| compound | space group | system | method | result |
|---|---|---|---|---|
| Ni2LaP2 (100) surface | P4/nmm | - | ML-RPBE | ΔE_H (RPBE) -0.4 eV |
| Sn2Pd2Mg (111) surface | Pmmn | - | an ML model of the study of adsorption in HSE06 (starting from r2SCAN's structures) | E_ads of CO (HSE06) -0.8 eV |
| Hf2GaN3 (010) surface | Pnma | - | ML-r2SCAN meta-GGA | meta-GGA (r2SCAN) adsorption energy for *O -0.7 eV |
| Ga2Sc5Te2 (010) surface | Cmce | - | ML-RPBE | ΔE_Cl (RPBE) -2.4 eV |
| Ag2S3 (110) surface | Fdd2 | - | ML-RPBE | ΔE_H (RPBE) 0.4 eV |
| Y2Fe10Co4B | P42/mnm | (210) surface | ML-RPBE | ΔE_H (RPBE) -0.7 eV |
| In5PdSr (112) surface | P4/mmm | - | ML-RPBE | RPBE-calculated adsorption energy E_ads for CH3 1.1 eV |
| VIr2FeMgLiO8 (001) surface | C2/m | - | ML-RPBE | RPBE-calculated adsorption energy E_ads for HCOO -1.6 eV |
| Mo3Mn (110) surface | Fm-3m | - | ML-RPBE | ΔE_O (RPBE) -1.5 eV |
| InSrO4 (110) surface | P-1 | - | ML-RPBE | ΔE_C (RPBE) 3.5 eV |
| Zn2InGa2Ru2Pd9 (001) surface | Amm2 | - | ML-RPBE | ΔE_S (RPBE) -0.9 eV |
| Rh2C3O9 (100) surface | Pnma | - | ML-RPBE | ΔE_H (RPBE) -0.6 eV |
| In3Ca3N7 (101) surface | P4/mmm | - | ML-RPBE | ΔE_O (RPBE) 0.1 eV |
| AuMgGd (10-11) surface | P-62m | - | an ML model of the study of adsorption in HSE06 (starting from r2SCAN's structures) | E_ads(H) from HSE06 -0.8 eV |
| Zr2IrAl3 | R-3m | (10-10) surface | ML-RPBE | ΔE_Cl (RPBE) -2.2 eV |
| WPbTe3 (010) surface | P-1 | - | an ML model of the study of adsorption in HSE06 (starting from r2SCAN+rVV10's structures) | E_ads(S) from HSE06 0.5 eV |
| AlCoY (101) surface | Pnma | - | ML-RPBE | ΔE_N (RPBE) -1.3 eV |
| WMoSe4 | Cmm2 | (311) surface | ML-RPBE | RPBE-calculated adsorption energy E_ads for OH -0.1 eV |
| Y6RuTe2 | P-62m | (10-10) surface | ML-RPBE | ΔE_H (RPBE) -1.0 eV |
| Al2PN (10-14) surface | R-3m | - | ML-RPBE | ΔE_C (RPBE) 3.5 eV |
| Be2V4CN (10-10) surface | P-3m1 | - | an ML model of the study of adsorption in HSE06 (starting from r2SCAN's structures) | E_ads(F) from HSE06 -2.0 eV |
| Zn6Co4Rh4Te (110) surface | P4mm | - | an ML model of the study of adsorption in HSE06+D4 (starting from r2SCAN's structures) | ΔE_ads of H (HSE06-D4) -0.7 eV |
| SnPdMo4N2 (001) surface | P2/m | - | an ML model of the study of adsorption in HSE06 (starting from r2SCAN's structures) | E_ads(H) from HSE06 -0.1 eV |
| SmSbPd6 (112) surface | P4/mmm | - | ML-r2SCAN meta-GGA | OOH adsorption energy using the regularized-restored SCAN (r²SCAN) functional 2.7 eV |
| YPd3Au4 | I4/mmm | (105) surface | an ML model of the study of adsorption in HSE06 (starting from r2SCAN's structures) | E_ads(N) from HSE06 1.3 eV |
| Ni11VMn2Ge7 (10-12) surface | P63/mcm | - | an ML model of the study of adsorption in HSE06+D4 (starting from r2SCAN+rVV10's structures) | ΔE_ads of S (HSE06-D4) -2.3 eV |
| Mn2Li2OF6 (001) surface | P-1 | - | ML-r2SCAN meta-GGA | meta-GGA (r2SCAN) adsorption energy for *N 2.8 eV |
| Ba3LaInP4 | R3m | (01-12) surface | ML-r2SCAN meta-GGA | NH3 adsorption energy using the regularized-restored SCAN (r²SCAN) functional -0.7 eV |
| NbTaTi (010) surface | Fmm2 | - | ML-RPBE | RPBE-calculated adsorption energy E_ads for OH -1.9 eV |
| zinc metavanadate (110) surface | C2/c | - | an ML model of the study of adsorption in HSE06 (starting from r2SCAN's structures) | E_ads of OH (HSE06) 2.5 eV |
| Sr6Mg5In | Cmmm | (221) surface | an ML model of the study of adsorption in HSE06 (starting from r2SCAN's structures) | E_ads(H) from HSE06 -0.7 eV |
| cobalt mononitride (101) surface | Pnma | - | ML-RPBE | ΔE_H (RPBE) -0.4 eV |